ML estimates for real and hypothetical materials.

TlLi7(P2O7)2 (P-1) / ML-DFT-r2SCAN / energy separation between the two lowest conduction bands 0.43 eV
Bi2ScWO6 (P-1) / ML-r²SCAN+U / Pugh's ductility index (B/G) 2.74
CsRb2I2Br (P-31m) / ML-DFT-HSE06 / predicted Eg^SOC 4.61 eV
Sr2Pd5Ge4 (Cmce) / ML-DFT-r2SCAN / Fermi-level density of states 0.394 per eV per atom